Provenance: each value below was estimated by a machine-learned model emulating the named method, and none was calculated or measured. Some random noise has been added.

Question: For one N atom in place of a host Si atom where Rh2Sb meets Si(100) (remark: an idealized interface), what is the best-site segregation energy in ML-DFT-r2SCAN? Answer: -1.9 eV.
For a W substitutional on Zn complexed with an interstitial O atom (W_Zn–O_i) in cubic zinc selenide, we find the ML-DFT-HSE06 pair binding energy for neutral defects (isolated defects minus complex) to be about 4.3 eV.
We report the ML-DFT-HSE06 association energy (neutral pair from neutral constituents, > 0 is attractive) for the Mg$_{\mathrm{B}}$–Te$_{\mathrm{As}}$ center in zinc blende boron arsenide as 2.37 eV.
System: the Ta interstitial at the buried interface of CuSe2-covered Si(100) (remark: an idealized interface); functional: ML-DFT-r2SCAN; segregation energy: -2.36 eV.
Property: association energy for neutral pair from neutral constituents (energy released on pairing); system: Liᵢ-Scᵢ in silicon; ML-DFT-HSE06 value: 0.5 eV.
In the ML-DFT-r2SCAN description of the interface between Ir(111) and YTaO4(010) containing H impurities at 7.5e14 cm⁻² (remark: not checked against measurements), the relaxed adhesion energy (work per area to split the interface, minimized over which surface keeps the impurity) is 0.3 J/m².
We report the ML-DFT-r2SCAN interfacial work of separation (both surfaces relaxed, impurity retained by the one that binds it more strongly) for a film of Nb(110) on TiO2-terminated BaTiO3(001) with 12.6 atoms of S per square nanometre at the interface (remark: not checked against measurements) as 0.3 J/m².
As for the Ag(001)/V2C(110) junction incorporating H at an areal density of 12.4 nm^-2 (remark: this method has passed no lab check, and failed one on pairs that react), the interfacial work of separation with ML-r²SCAN+rVV10 comes out at 1.5 J/m².
If you need the relaxed work of separation (cost per unit area of detaching the film, with the impurity on the more favourable face) for the RuAl(110)-on-MoB(112) interface carrying 3.9 atoms of C per square nanometre (remark: not checked against measurements), ML-DFT-r2SCAN gives about 3.5 J/m².
Property: interstitial detachment energy (cost of moving the added interstitial far from the cluster, all species neutral); system: Fe at an interstitial site bound to the vacancy-centred C3V cluster in diamond cubic Si (Fd-3m); ML-DFT-HSE06 value: 2.8 eV.
